Output of a DFT surrogate for known or invented materials.

## hexagonal WSe<sub>2</sub> (P6<sub>3</sub>/mmc, No. 194), N substituting for Se, at the defect's most favorable μ limit
ML-r2SCAN+rVV10 with HSE06 band edges results
remark: further charges may be stable
ΔE<sub>f</sub>(q = -1) with the Fermi energy at the VBM: 1.7 eV

## tetragonal Ga<sub>3</sub>AgAs<sub>2</sub>Se<sub>2</sub> (P-4m2, No. 115), Br substituting for Se, at the defect's most favorable μ limit
ML-r2SCAN with HSE06 band edges results
remark: further charges may be stable
ΔE<sub>f</sub>(q = -1) with the Fermi energy at the VBM: 2.6 eV

## alpha-AlAsO<sub>4</sub>, N substituting for O, at the defect's most favorable μ limit
ML-r2SCAN with HSE06 band edges results
remark: further charges may be stable
ΔE<sub>f</sub>(q = -1) with the Fermi energy at the VBM: 7.9 eV

## orthorhombic Ga<sub>5</sub>N<sub>3</sub>S<sub>3</sub> (Pmm2, No. 25), S vacancy, at the defect's most favorable μ limit
ML-r2SCAN with HSE06 band edges results
remark: further charges may be stable
ΔE<sub>f</sub>(q = -1) with the Fermi energy at the VBM: 3.3 eV